Approximate values: calculated results with some random noise added.

For reference, the approximate r2SCAN minimum segregation energy for Nb dissolved in Co at 650 K is about -1.11 eV.
For Y dissolved in Al at 600 K, the minimum segregation energy at the approximate r2SCAN level of theory is about -1.51 eV.
For a system consisting of Li in Ta at 650 K, the approximate r2SCAN minimum segregation energy is -0.6 eV.
Method: approximate r2SCAN; property: minimum segregation energy; structure: Tc dissolved in Ta at 600 K; value: 0.0 eV.
For Y dissolved in Co (hcp) at 650 K, the minimum segregation energy at the approximate r2SCAN level of theory is about -1.48 eV.
For Sc dissolved in Au at 750 K, the approximate r2SCAN minimum segregation energy is -0.21 eV.
Next is vanadium dissolved in Ag at 600 K, where approximate r2SCAN puts the minimum segregation energy at 0.07 eV.
At the approximate r2SCAN level, the minimum segregation energy for Bi dissolved in Ni at 550 K is -1.46 eV.
The minimum segregation energy that approximate r2SCAN assigns to Ba in W at 450 K is about -4.08 eV.
Approximate r2SCAN predicts the minimum segregation energy for Ti dissolved in Ni at 900 K to be -0.3 eV.
Note on Os dissolved in Ru at 400 K: minimum segregation energy with approximate r2SCAN is about -0.1 eV.
